Estimates for ideal, clean interfaces

According to estimated r2SCAN+rVV10, Fm-3m YH2(110) on Fm-3m ZrO2(110) (remark: this method failed a lab check: work of separation) has a work of separation W_sep of 2.97 J/m2.
At the estimated r2SCAN+rVV10 level, a K2Se(110) [Fm-3m]/ZnAs(010) [Pbca] stack shows a work of separation W_sep of 0.84 J/m2.
According to estimated r2SCAN+rVV10, Cmcm BaPd(111) on Pnma BaCu2S2(100) (remark: this method failed a lab check: work of separation) has a work of separation W_sep of 1.84 J/m2.
At the estimated r2SCAN+rVV10 level, an InSe(0001) [P63/mmc]/La2O2Te(101) [I4/mmm] stack shows a work of separation W_sep of 0.38 J/m2.
According to estimated r2SCAN+rVV10, Cmcm TaB(001) on P63/mmc Hf(10-11) has a work of separation W_sep of 4.67 J/m2.
According to estimated r2SCAN+rVV10, a SiTe2(10-10) [P-3m1]/Nb2Se(100) [C2/m] stack has a work of separation W_sep of 1.24 J/m2.
According to estimated r2SCAN+rVV10, Fm-3m LaTe(100) on P-4m2 InGaSb2(001) [zincblende (100)] (remark: this method failed a lab check: work of separation) has a work of separation W_sep of 1.34 J/m2.
According to estimated r2SCAN+rVV10, a Mo2B(101) [I4/mcm]/Ag3Sn(001) [Pmmn] stack has a work of separation W_sep of 2.82 J/m2.
At the estimated r2SCAN+rVV10 level, a RuGe(100) [P213]/CdZnTe2(100) [P-4m2] [zincblende (110)] stack shows a work of separation W_sep of 0.97 J/m2.
According to estimated r2SCAN+rVV10, a FePt(101) [P4/mmm]/SrWO4(101) [I41/a] stack (remark: this method failed a lab check: work of separation) has a work of separation W_sep of 0.51 J/m2.
According to estimated r2SCAN+rVV10, a Hf(0001) [P63/mmc]/Ta2C(01-11) [P-3m1] stack has a work of separation W_sep of 4.67 J/m2.
According to estimated r2SCAN+rVV10, a V3Si(111) [Pm-3n]/CaF2(111) [Fm-3m] stack (remark: this method failed a lab check: work of separation) has a work of separation W_sep of 1.48 J/m2.